Surrogate-model predictions

Q: What does surrogate HSE06 give for the C-on-Hf substitution paired with a single Lu atom replacing Hf at nearest-neighbour distance in monoclinic HfO2?
A: The binding energy of the pair in charge state -3 is -0.04 eV.